Source of all values: a machine-learned model estimating the named method's output, not calculations or measurements. Some random noise has been added.

For substitutional Zr on the Ge site adjacent to a single Cu interstitial in Ge, the binding energy (neutral pair relative to its separate neutral parts, positive if bound) expected from ML-predicted HSE06 is 2.4 eV.
In ML-predicted r2SCAN+rVV10, the impurity-modified work of separation associated with an interface holding O impurities at 1.8e14 cm⁻² between Ag(111) and Si-ended V3Si(111) (A15 structure) (remark: this method has passed no lab check, and failed one on pairs that react) is 1.71 J/m2.
The pairwise binding energy for a pair of adjacent defects in polar orthorhombic HfO2 comprising an interstitial Ni atom and an extra Pd atom between lattice sites (remark: all defects neutral), according to ML-predicted HSE06, is 0.9 eV.
The table lists the ML-predicted HSE06 defect-pair binding energy (all species neutral, positive for attraction) for As occupying one Se site immediately neighbouring an extra Mo atom between lattice sites in ZnSe (F-43m) as 2.7 eV.
Method: ML-predicted r2SCAN+rVV10; property: work of separation after relaxation; structure: the Ni(001)/TiN(001) (rock salt structure) interface after the addition of 2.5 atoms/nm² of O (remark: this method has passed no lab check, and failed one on pairs that react); value: 2.3 J/m2.
[ML-predicted HSE06] The defect-pair binding energy (all species neutral, positive for attraction) for Ti substituting for Be adjacent to Si occupying one O site in wurtzite BeO is about 3.6 eV.
What does ML-predicted r2SCAN give for the energy of segregation (dopant at the optimal interface site minus dopant in the semiconductor) of substitutional Mg on the Si site located at the SiGe(001)/Ti5Si3 (Mn5Si3 type) boundary (remark: an idealized interface)? -2.3 eV.
For a single Au interstitial at the interface between Pt and SiGe(110) (remark: an idealized interface), the segregation energy (negative when the best interface site is more stable than a site inside the semiconductor) expected from ML-predicted r2SCAN is -3.0 eV.
The table lists the ML-predicted HSE06 pair binding strength (energy by which the neutral pair lies below its separate neutral constituents) for substitutional Cd on the Ge site adjacent to S occupying one Si site in SiGe (F-43m) as 2.4 eV.
The entry for Na on the Si sublattice in the first coordination shell of the Sc_i defect in SiGe (F-43m) (remark: all defects neutral) records the ML-predicted HSE06 defect-defect binding energy as about 3.03 eV.
Based on ML-predicted HSE06, the association energy (energy released on pairing, with all species neutral) for a pair of adjacent defects in InP (F-43m) comprising a single Na interstitial and an interstitial Cl atom is estimated at 1.1 eV.
We consider Na(110) in contact with BaO(001) (rock salt structure) across an interface containing 6.6 atoms/nm² of H (remark: this method failed a lab check: a work of adhesion's change between two substrates), for which the ML-predicted r2SCAN+rVV10 interfacial work of separation is 0.8 J/m².
Density functional theory with ML-predicted HSE06 puts the binding energy (drop in energy from two distant neutral defects to one neutral pair) for the nearest-neighbour pair of the H-on-Ge substitution and substitutional Ag in Ge at 1.71 eV.
We consider a single Zr interstitial at the plane of contact between VSi2 and SiGe(001) (remark: an idealized interface), for which the ML-predicted r2SCAN interfacial dopant segregation energy is -3.0 eV.
For the 1NN complex of Na at a site normally held by Si with the vanadium interstitial in Si (Fd-3m) (remark: all defects neutral), we find the ML-predicted HSE06 pairwise binding energy to be 2.57 eV.
The ML-predicted r2SCAN value of the relaxed work of separation (impurity left on the energetically preferred surface) for the Pd(001)/rock salt-type MgO(110) boundary decorated with C at an areal density of 14.1 nm^-2 (remark: not checked against measurements) is 1.6 J/m².
